At the ML-r2SCAN+U level, La2CrSbO7 in Imma shows a distance to the next valence band of its spin of 0.22 eV.

According to ML-r2SCAN+U+rVV10, CrBaKCl₆ in P3̄1c, no. 163 has a distance to the next valence band of its spin of 0.00 eV.

According to ML-r2SCAN+U, Fe₂Al₂I₅F₅ in Pmmn, no. 59 has a distance to the next valence band of its spin of 0.02 eV.

According to ML-r2SCAN+rVV10, Pb₂Cu₃O₁₄C₂Se₂ in P1̄, no. 2 has a distance to the next valence band of its spin of 0.03 eV.